Estimates for ideal, clean interfaces

compound & theory & remark & work of separation [J/m²] \\
\hline
Cmcm ZrSi2(021) on I-42d CuInSe2(101) & ML-predicted r2SCAN+rVV10 & this method failed a lab check: work of separation & 1.1 \\